Surrogate-model predictions for known or invented materials (not simulated directly)

crystal  symmetry  functional  result
C3H10ClNO3  P212121  ML-r2SCAN  ion-clamped dielectric constant (r²SCAN) 2.37
CaCrF4  P21/c  ML-r2SCAN+U and HSE06  high-frequency dielectric constant ε_∞ 2.20